A machine-learned model estimated all of the following values to approximate the stated functional; they are not calculations or measurements. Some random noise has been added.

The pairing energy for neutral defects (positive if bound) for a vacancy of Ge next to interstitial vanadium in diamond-cubic Ge (Fd-3m), according to surrogate DFT-HSE06, is 2.9 eV.
Modelling the RuAl(110)-on-YB2(10-11) (aluminium diboride structure) interface carrying H at 0.44 monolayer coverage (remark: this method has passed no lab check, and failed one on pairs that react) with surrogate r²SCAN+rVV10, one finds that the separation energy per unit area (after relaxation, impurity kept on the side that minimizes the energy) is 2.3 J m-2.
Result for RhGa on Si(100) with substitutional Sb on the Si site at the interface (remark: an idealized interface), surrogate DFT-r2SCAN level, interfacial segregation energy (energy at the preferred interface site, taking the semiconductor interior as zero): -0.9 eV.
Property: pairing energy for neutral pair from neutral constituents (> 0 is attractive); system: the Ba$_{\mathrm{B}}$–Al$_{\mathrm{i}}$ pair in c-BN; surrogate DFT-HSE06 value: about 4.3 eV.
With exchange and correlation described by surrogate r²SCAN+rVV10, the work of separation for Sn(100) bonded to Pd2Si(11-21) (Fe2P structure) with F at 1/3 monolayer coverage in between (remark: this method has passed no lab check, and failed one on pairs that react) is 1.1 J m-2.
According to surrogate DFT-r2SCAN, the best-site segregation energy for one B atom in place of a host Si atom at an interface site in the Hf5Ge3 (Mn5Si3 type)/SiGe(110) stack (remark: an idealized interface) equals -0.8 eV.
Note on an interface between ZrGe2 (C49) and SiGe(110) containing one Sc atom in an interstitial position (remark: an idealized interface): dopant segregation energy with surrogate DFT-r2SCAN is -2.3 eV.
In surrogate DFT-HSE06, the binding energy (positive if they attract) (between neutral defects) associated with H on O's site next to Sr on Ti's site in anatase TiO2 (I41/amd) is about 1.4 eV.
The surrogate DFT-r2SCAN data give the bulk-to-interface segregation energy for B occupying one Si site at the NiGe/Si(110) interface (remark: an idealized interface) as -1.0 eV.
For a layer of Bi(0001) on a substrate of VC(001) (rock salt structure) with H at an areal density of 3.9 nm^-2 sandwiched between them (remark: this method has passed no lab check, and failed one on pairs that react), the surrogate r²SCAN+rVV10 work of adhesion (energy per area to part the interface into relaxed surfaces, leaving the impurity where the energy is lower) is about 0.59 J m-2.
[surrogate DFT-r2SCAN] The segregation energy (final minus initial energy as the dopant leaves the semiconductor interior for the best interface site) for an extra H atom between lattice sites at the TiPt8/SiGe(110) interface (remark: an idealized interface) is about -1.0 eV.
For a system consisting of an interface between Hf2La2O7 and Si(100) containing the Nb interstitial (remark: an idealized interface; a learned potential made the glass), the surrogate DFT-r2SCAN segregation energy (final minus initial energy as the dopant leaves the semiconductor interior for the best interface site) is -0.26 eV.
Note on one W atom in an interstitial position at the interface of Si(100) with an overlayer of La5Si3 (remark: an idealized interface): segregation energy (energy change on moving the dopant from inside the semiconductor to its most stable interface site) with surrogate DFT-r2SCAN is about -2.0 eV.
Note on the Al_Ca–Nb_i center in fluorite calcium fluoride: E_b for neutral pair from neutral constituents (positive if bound) with surrogate DFT-HSE06 is 0.8 eV.
For the RuAl(110)/TaB(111) (CrB structure) interface with 3.9 F atoms per square nanometre (remark: this method has passed no lab check, and failed one on pairs that react), the surrogate r²SCAN+rVV10 work of separation is 2.61 J m-2.
